Approximate values from a learned model (not simulated directly):

[ML-r2SCAN] Y3AgGa3Ge2 in P-62m, (10-10) surface: adsorption energy of H by r2SCAN = -0.45 eV
[ML-RPBE] S19 Y10 in P4_2/n, (001)-oriented surface: adsorption energy of N by RPBE = 1.50 eV
[ML-r2SCAN] Ba2 O11 Sn8 in I4/mmm, (001)-oriented surface: adsorption energy of F by r2SCAN = -0.47 eV
[ML-RPBE] Au3 Ca1 Mg4 O12 in Cmmm, (011)-oriented surface: adsorption energy of O by RPBE = 2.60 eV
[an ML model of the study of adsorption in HSE06+D4 (starting from r2SCAN's structures)] In1 La12 Sn3 in P4/mmm, (102)-oriented surface: adsorption energy of N by HSE06+D4 = -2.82 eV
[ML-RPBE] P1 Sc6 Sn2 in P-62m, (11-20)-oriented surface: adsorption energy of N by RPBE = -2.87 eV
[ML-RPBE] GeTi7S16 in P2/m, (201) surface: adsorption energy of H by RPBE = -0.26 eV
[ML-RPBE] Pt2Ga in Fm-3m, (211) surface: adsorption energy of C by RPBE = 2.65 eV
[ML-r2SCAN] Li5AlH2F6 in P-4m2, (110) surface: adsorption energy of OH by r2SCAN = 0.72 eV
[ML-RPBE] RaBeSe2 in I-42d, (110) surface: adsorption energy of H by RPBE = 1.35 eV
[ML-r2SCAN] Ge3 O1 V1 in Cmcm, (010)-oriented surface: adsorption energy of H by r2SCAN = -0.13 eV
[ML-r2SCAN] Pt2Pd2Be in I4/mmm, (001) surface: adsorption energy of C by r2SCAN = 2.34 eV
[ML-r2SCAN] Zr2Co2V in Immm, (112) surface: adsorption energy of H2O by r2SCAN = -0.99 eV
[an ML model of the study of adsorption in HSE06 (starting from r2SCAN's structures)] C2 N4 Ti9 in P-3c1, (10-12)-oriented surface: adsorption energy of N by HSE06 = -2.59 eV
[an ML model of the study of adsorption in HSE06 (starting from r2SCAN's structures)] Ca2 In2 O5 in Ima2, (100)-oriented surface: adsorption energy of H by HSE06 = -1.53 eV
[ML-RPBE] Gd1 In1 Pt4 in F-43m, (311)-oriented surface: adsorption energy of O by RPBE = -0.38 eV
[an ML model of the study of adsorption in HSE06+D4 (starting from r2SCAN's structures)] C10H8CoN14 in C2/c, (31-2) surface: adsorption energy of OH by HSE06+D4 = 1.08 eV
[ML-RPBE] Ge1 Pt1 Zr2 in P2_1/m, (100)-oriented surface: adsorption energy of H by RPBE = -0.44 eV
[an ML model of the study of adsorption in HSE06 (starting from r2SCAN+rVV10's structures)] Li1 Mn3 O8 Zn2 in C2/m, (110)-oriented surface: adsorption energy of CO by HSE06 = -0.42 eV
[ML-r2SCAN] Ga7 In1 La14 Ni28 Sn8 in Immm, (031)-oriented surface: adsorption energy of H by r2SCAN = -0.85 eV
[ML-RPBE] P2 Ru2 Y1 in P4/mbm, (201)-oriented surface: adsorption energy of S by RPBE = -1.63 eV
[an ML model of the study of adsorption in HSE06+D4 (starting from r2SCAN+rVV10's structures)] As4 Au1 Pd1 in P2_1/c, (010)-oriented surface: adsorption energy of CO by HSE06+D4 = -0.41 eV
[ML-RPBE] SrB2C2 in Pbcn, (100) surface: adsorption energy of OH by RPBE = -1.26 eV
[ML-RPBE] Se1 V1 W1 in Pnma, (210)-oriented surface: adsorption energy of H by RPBE = -0.41 eV